Properties predicted by machine learning for materials that may not exist (not calculations)

- Ta (110)/ZnGa2O4 (001): ML-r²SCAN+rVV10 with HSE06 band edges ΦBn 0.31 eV
- CuAu(101) on HfO2(210) (polar orthorhombic hafnia structure): ML-r²SCAN+rVV10 with HSE06 band edges ΦBn 2.97 eV
- Ti(0001) on KTaO3(110) (cubic perovskite structure): ML-r²SCAN+rVV10 with HSE06 band edges ΦBn -0.36 eV
- Sc (0001)/quartz-type SiO2 (0001): ML-r²SCAN+rVV10 with HSE06 band edges ΦBn 1.47 eV
- In(101) on BN(0001) (layered boron nitride structure): ML-r²SCAN+rVV10 with HSE06 band edges ΦBn 2.68 eV
- Re (0001)/diamond-type C (111): ML-r²SCAN+rVV10 with HSE06 band edges ΦBn 4.06 eV
- Ce (001)/LaOCl (001): ML-r²SCAN+rVV10 with HSE06 band edges ΦBn 0.82 eV
- CoAl (110)/SnO2-terminated BaSnO3 (001): ML-r²SCAN+rVV10 with HSE06 band edges ΦBn -0.33 eV